Estimates, from a fitted model

# ML-estimated band gap [eV]; ML-estimated melting temperature [K]
RbZnAs (rubidium zinc arsenide) | 1.16, 1200
BaGdAgTe3 (barium gadolinium silver telluride) | 1.44, 1400
SrHf0.3Ti0.7O3 | 3.30, 2300
PdHgSnS4 (palladium mercury tin sulfide) | 1.57, 1000
Ag2Cd0.97SnZn0.03S4 | 1.82, 1200
Cu2Er2O5S2Sr3 | 3.07, 1900
AlAs0.97N0.03 | 2.06, 1800
KScTe2O6 | 4.06, 1200